1. tetragonal Bi2Nb3Sb5O20 (space group P-4m2, #115): ML-r2SCAN, quasi-harmonic to first order mean linear thermal expansion at 300 K by r2SCAN 6 10⁻⁶/K
2. Ni3V2O8 (space group Cmc21): ML-r2SCAN+U mean linear thermal expansion at 300 K 7 ppm/K
3. rhombohedral CuGeSbSe (space group R3m, #160): ML-r2SCAN meta-GGA mean linear thermal expansion at 300 K 9 ppm/K
4. orthorhombic FeMnY (space group Imma, #74): ML-r2SCAN, quasi-harmonic to first order mean linear thermal expansion at 300 K by r2SCAN 14 10⁻⁶/K
5. SmReCo (space group Cmcm): ML-r2SCAN, quasi-harmonic to first order mean linear thermal expansion at 300 K by r2SCAN 8 10⁻⁶/K
6. rhombohedral YbFr3F6 (space group R-3m, #166): ML-r2SCAN, quasi-harmonic to first order mean linear thermal expansion at 300 K by r2SCAN 21 10⁻⁶/K
7. tetragonal In21GePb3O11 (space group I4mm, #107): ML-r2SCAN, quasi-harmonic to first order mean linear thermal expansion at 300 K by r2SCAN 13 10⁻⁶/K
8. monoclinic TaBa2N3 (space group C2/c, #15): ML-r2SCAN meta-GGA mean linear thermal expansion at 300 K 10 ppm/K
9. rhombohedral CrW8 (space group R3m, #160): ML-r2SCAN, quasi-harmonic to first order mean linear thermal expansion at 300 K by r2SCAN 5 10⁻⁶/K
10. TaTiN (space group P3m1): ML-r2SCAN, quasi-harmonic to first order mean linear thermal expansion at 300 K by r2SCAN 5 10⁻⁶/K
11. Mg2HfO4 (space group Pbam): ML-r2SCAN meta-GGA mean linear thermal expansion at 300 K 11 ppm/K
12. Zr2Ti3Ge3O16 (space group P2/m): ML-r2SCAN, quasi-harmonic to first order mean linear thermal expansion at 300 K by r2SCAN 5 10⁻⁶/K
13. cubic V2Ta3TiC (space group Fd-3m, #227): ML-r2SCAN, quasi-harmonic to first order mean linear thermal expansion at 300 K by r2SCAN 6 10⁻⁶/K
14. Mg13MnCu2Ni8 (space group C2/m): ML-r2SCAN, quasi-harmonic to first order mean linear thermal expansion at 300 K by r2SCAN 15 10⁻⁶/K
15. orthorhombic HgY2N (space group Cmcm, #63): ML-r2SCAN, quasi-harmonic to first order mean linear thermal expansion at 300 K by r2SCAN 11 10⁻⁶/K
16. cubic titanium monocarbide (space group Fm-3m, #225): ML-r2SCAN meta-GGA mean linear thermal expansion at 300 K 6 ppm/K
17. rhombohedral TiTa2Mg6La5N3 (space group R3m, #160): ML-r2SCAN meta-GGA mean linear thermal expansion at 300 K 11 ppm/K
18. BaSrVGaN4 (space group Pmn21): ML-r2SCAN, quasi-harmonic to first order mean linear thermal expansion at 300 K by r2SCAN 9 10⁻⁶/K
19. hexagonal Sn3La5 (space group P63/mcm, #193): ML-r2SCAN meta-GGA mean linear thermal expansion at 300 K 11 ppm/K
20. SrLaAlHfO6 (space group R3): ML-r2SCAN, quasi-harmonic to first order mean linear thermal expansion at 300 K by r2SCAN 8 10⁻⁶/K
21. monoclinic Ti4BiSe8 (space group C2, #5): ML-r2SCAN, quasi-harmonic to first order mean linear thermal expansion at 300 K by r2SCAN 13 10⁻⁶/K
22. trigonal SnTiBO3N (space group P3, #143): ML-r2SCAN, quasi-harmonic to first order mean linear thermal expansion at 300 K by r2SCAN 8 10⁻⁶/K
23. tetragonal Al2IrMg2 (space group P4/nmm, #129): ML-r2SCAN+rVV10, quasi-harmonic to first order mean linear thermal expansion at 300 K by r2SCAN 12 10⁻⁶/K
24. tetragonal AuAlSnBeN4 (space group I-4, #82): ML-r2SCAN, quasi-harmonic to first order mean linear thermal expansion at 300 K by r2SCAN 5 10⁻⁶/K
25. tetragonal GdOH (space group P4/nmm, #129): ML-r2SCAN meta-GGA mean linear thermal expansion at 300 K 10 ppm/K
26. triclinic V6Ta3Y2RbO26 (space group P-1, #2): ML-r2SCAN, quasi-harmonic to first order mean linear thermal expansion at 300 K by r2SCAN 7 10⁻⁶/K
27. Sr6AgIn5 (space group Cmmm): ML-r2SCAN, quasi-harmonic to first order mean linear thermal expansion at 300 K by r2SCAN 20 10⁻⁶/K
28. CrGe2 (space group P6222): ML-r2SCAN meta-GGA mean linear thermal expansion at 300 K 18 ppm/K
29. monoclinic Hf7TiN12 (space group Pm, #6): ML-r2SCAN, quasi-harmonic to first order mean linear thermal expansion at 300 K by r2SCAN 7 10⁻⁶/K
30. hexagonal Pt2CaSi (space group P63/mmc, #194): ML-r2SCAN, quasi-harmonic to first order mean linear thermal expansion at 300 K by r2SCAN 12 10⁻⁶/K
31. hexagonal Mg3Os (space group P63/mmc, #194): ML-r2SCAN meta-GGA mean linear thermal expansion at 300 K 12 ppm/K
32. rhombohedral Ti2Zn15La2 (space group R-3m, #166): ML-r2SCAN, quasi-harmonic to first order mean linear thermal expansion at 300 K by r2SCAN 17 10⁻⁶/K